# Surrogate-model predictions for real and hypothetical materials (not calculations)

formula & symmetry & system & method & result \\
\hline
Sr2Mg4Au3Al & P-4m2 & - & ML-r2SCAN & reflectance at 650 nm 76 % \\
orthorhombic Ra7Pa4B2O20 & Aea2 & (100) face & ML-r2SCAN & filled surface-state level above Ev 0.23 eV \\